Approximate values from a learned model

ML-r²SCAN+rVV10 run on WSe₄O₅F₂₀ [P1̄], neutral selenium-site vacancy (V_Se), Se-rich finished: E_f = 7.69 eV
ML-HSE06 with spin–orbit coupling run on GaAs/GaAs0.4375P0.5625 on In0.25Ga0.75As(001) (remark: this method failed a lab check) finished: VBO (GaAs relative to GaAs₀.₄₃₇₅P₀.₅₆₂₅) = 0.11 eV